Predictions of a model fitted to DFT for real and hypothetical materials (not calculations)

Q: What does ML-r²SCAN+U and HSE06 give for rhombohedral BaMn(SeS4)2 (space group R-3)?
A: The clamped-ion dielectric permittivity ε(∞) is 7.93.

Q: What does ML-r²SCAN and r²SCAN+rVV10 give for monoclinic Cs2Cd3S6 (space group C2/c)?
A: The clamped-ion dielectric permittivity ε(∞) is 4.43.

Task: estimate the ML-r²SCAN+U+rVV10 and HSE06 result for hexagonal MgMnMo3O8 (space group P6_3mc).
Answer: clamped-ion dielectric permittivity ε(∞) 5.40

Task: estimate the ML-r2SCAN meta-GGA result for hexagonal InS (space group P6_3/mmc).
Answer: optical dielectric constant calculated with r2SCAN 6.25

Task: estimate the ML-r2SCAN meta-GGA result for Ba3Sc2H6O3 (space group R-3c).
Answer: clamped-ion dielectric permittivity ε(∞) 4.31

Task: estimate the ML-r2SCAN meta-GGA result for rhombohedral Ga7Se10 (space group R32).
Answer: optical dielectric constant calculated with r2SCAN 6.44

Q: What does ML-HSE06 hybrid DFT give for tetragonal DyY3CF8 (space group I-4)?
A: The clamped-ion dielectric permittivity ε(∞) is 3.06.

Task: estimate the ML-HSE06 hybrid DFT result for MgCoTeO6 (space group P312).
Answer: clamped-ion dielectric permittivity ε(∞) 4.73

Q: What does ML-HSE06 hybrid DFT give for RbThTa3P2O15 (space group Pca21)?
A: The clamped-ion dielectric permittivity ε(∞) is 3.37.

Task: estimate the ML-r2SCAN meta-GGA result for tetragonal AcPaO4 (space group I4_1/amd).
Answer: clamped-ion dielectric permittivity ε(∞) 4.85

Q: What does ML-r2SCAN meta-GGA give for rhombohedral Ba3Y4O9 (space group R3)?
A: The clamped-ion dielectric permittivity ε(∞) is 3.91.

Task: estimate the ML-HSE06 hybrid DFT result for triclinic BaAgBiSe3 (space group P-1).
Answer: clamped-ion dielectric permittivity ε(∞) 8.7

Task: estimate the ML-HSE06 hybrid DFT result for monoclinic BaPt(PO4)2 (space group C2/m).
Answer: clamped-ion dielectric permittivity ε(∞) 3.29

Task: estimate the ML-r2SCAN meta-GGA result for SrAcAlTiO6 (space group Cmmm).
Answer: clamped-ion dielectric permittivity ε(∞) 4.72

Task: estimate the ML-HSE06 hybrid DFT result for monoclinic Sr2Al2Se5 (space group C2/c).
Answer: clamped-ion dielectric permittivity ε(∞) 4.93

Q: What does ML-r²SCAN+U and HSE06 give for monoclinic KCdP4O12 (space group C2/m)?
A: The clamped-ion dielectric permittivity ε(∞) is 2.58.

Task: estimate the ML-HSE06 hybrid DFT result for monoclinic C6H12CuN2O4 (space group P2_1/c).
Answer: clamped-ion dielectric permittivity ε(∞) 2.59

Task: estimate the ML-HSE06 hybrid DFT result for hexagonal Cs6MnS4 (space group P6_3mc).
Answer: clamped-ion dielectric permittivity ε(∞) 3.63

Task: estimate the ML-r2SCAN meta-GGA result for triclinic La3Nb4In3Cu2O22 (space group P-1).
Answer: clamped-ion dielectric permittivity ε(∞) 6.38

Q: What does ML-r²SCAN+U and HSE06 give for CuMg14CO16 (space group P4/mmm)?
A: The clamped-ion dielectric permittivity ε(∞) is 3.47.

Q: What does ML-r2SCAN meta-GGA give for melilite-type Sr2CuSi2O7?
A: The clamped-ion dielectric permittivity ε(∞) is 3.06.

Q: What does ML-r2SCAN meta-GGA give for rhombohedral Ca3DyRhO6 (space group R-3c)?
A: The clamped-ion dielectric permittivity ε(∞) is 4.52.

Task: estimate the ML-r2SCAN meta-GGA result for tetragonal CaCdSi2N4 (space group I-4).
Answer: optical dielectric constant calculated with r2SCAN 5.02

Q: What does ML-r²SCAN and HSE06 give for triclinic H6CuB4O10 (space group P-1)?
A: The clamped-ion dielectric permittivity ε(∞) is 2.44.